Within ML-r2SCAN+rVV10, the Ru-Ir-Mg compound Ru2IrMg7 (space group Pnna, no. 52) is found to have an estimated band-gap energy of 0.00 eV.
Within ML-r2SCAN, the Ba-La-In-Ga compound Ba3La3In2Ga4 (space group Pc, no. 7) is found to have an estimated band-gap energy of 0.00 eV.
Within ML-r2SCAN, the Mn-Pd-Zn compound Mn2Pd3Zn (space group Cmmm, no. 65) is found to have an estimated band-gap energy of 0.00 eV.
the Cs-Pd-Bi compound CsPd2Bi2 (space group I4/mmm, no. 139) was studied in ML-r2SCAN, where its estimated band-gap energy equals 0.00 eV.